Estimates for ideal, clean interfaces

When Pmc2₁ ScAlN₂(110) [wurtzite (10-10)] with a P2₁/c Ba₃As₁₄(010) overlayer is calculated with estimated r²SCAN+rVV10, the work of separation per unit area is 0.94 J m⁻².

When Fdd2 Ag2O3(010) on P63/mmc InSe(0001) is calculated with estimated r²SCAN+rVV10, the work of separation per unit area is 0.62 J m⁻².

When P-3m1 HfTe2(0001) on P63mc AlN(10-10) is calculated with estimated r²SCAN+rVV10 (remark: this method failed a lab check: work of separation), the work of separation per unit area is 0.51 J m⁻².

When I4/mmm Hf3Te2(001) on Cmcm InPO4(011) is calculated with estimated r²SCAN+rVV10 (remark: this method failed a lab check: work of separation), the work of separation per unit area is 0.43 J m⁻².

When R3̄m CuRhO₂(011̄2) with a P6̄m2 ZrTe(101̄0) overlayer is calculated with estimated r²SCAN+rVV10 (remark: this method failed a lab check: work of separation), the work of separation per unit area is 0.82 J m⁻².

When Pnma YF3(010) on P212121 Ag2SiO3(011) is calculated with estimated r²SCAN+rVV10, the work of separation per unit area is 0.74 J m⁻².

When R3̄m B(101̄1) with a P312 SrGeTeO₆(0001) overlayer is calculated with estimated r²SCAN+rVV10, the work of separation per unit area is 0.6 J m⁻².

We ran estimated r²SCAN+rVV10 on Imm2 Cu₂GeTe₃(121) with an I4/mcm Mo₅Ge₃(101) overlayer and found that its work of separation per unit area is 2.63 J m⁻².

When P3̄m1 La₂O₂Se(011̄1) with a F4̄3m SiGe(110) overlayer is calculated with estimated r²SCAN+rVV10, the work of separation per unit area is 1.09 J m⁻².

We ran estimated r²SCAN+rVV10 on F-43m TiNiSn(110) on P42/mnm TiO2(110) and found that its work of separation per unit area is 1.48 J m⁻².

When Fd3̄m Bi₂Sn₂O₇(110) with a R3̄c LaAlO₃(112̄0) overlayer is calculated with estimated r²SCAN+rVV10, the work of separation per unit area is 1.06 J m⁻².

We ran estimated r²SCAN+rVV10 on Fd-3m YNi2(110) on Pm-3n V3Sb(110) and found that its work of separation per unit area is 5.49 J m⁻².